Values estimated by a neural network for possibly hypothetical materials (not first-principles results):

[ML-r²SCAN] tetragonal InGa4Sb5 in I-4: high-frequency dielectric constant ε_∞ (r2SCAN) = 15.7
[ML-r²SCAN] orthorhombic GaSbS4 in Imma: electron band mass = 0.33 mₑ
[ML-r²SCAN] hexagonal NbRhSn in P-6: predicted bandgap = 0.00 eV
[ML-r2SCAN+rVV10 with HSE06 band edges] monoclinic AgSb2 in P21/c, Sb antisite on the Ag site (remark: further charges may be stable): transition level ε(+1/0) measured from the VBM = 0.42 eV
[ML-r2SCAN+rVV10] amorphous Y67Ir33 oxide (remark: a learned potential made the glass): mass density = 6.48 g/cm³
[ML-r²SCAN] Fe3Tc–a-ZrO2 interface, with 4.5 O/nm² at the interface (remark: a learned potential made the glass; this method failed a lab check): effective work function = 4.64 eV
[ML-r2SCAN+rVV10] amorphous Ge37Te24Se39 (remark: a learned potential made the glass): mass density = 4.77 g/cm³
[ML-r²SCAN] amorphous Si55Mg45 oxide (remark: a learned potential made the glass): energy of formation (E_form) = -2.93 eV atom⁻¹
[ML-r²SCAN] face-centered cubic palladium, isolated Fe solute atom: solution energy relative to the elemental solute = -0.81 eV
[ML-r2SCAN with HSE06 band edges] Cu2CdSnS4 in I-42m, Tm on Cd's site, in the growth that favours it most (remark: further charges may be stable): formation energy (E_F = E_g/2) = 1.07 eV
[ML-r²SCAN] amorphous SiO2/HfO2 with an oxide layer of 75% Y and 25% Ag (remark: a learned potential made the glass; this method failed a lab check; the HfO2 is largely crystalline): change in threshold voltage = -0.705 V
[ML-r2SCAN+U] monoclinic BaCo2(PSe4)2·H2Se in C2: predicted bandgap = 1.16 eV
[ML-r²SCAN] orthorhombic lithium metasilicate (Li2SiO3) in Cmc21, (110) surface plane: ionization potential = 6.22 eV
[ML-r²SCAN] (201) orthorhombic CaPdSn surface in Pnma: WF = 3.42 eV
[ML-r2SCAN+rVV10] monoclinic Zr5H5AuN6O in P21/c: m_h* = 0.87 mₑ
[ML-r2SCAN+rVV10] CaMg6ZnSb6O in P21/c (remark: without LO-TO splitting): top zone-centre optical mode = 434 cm-1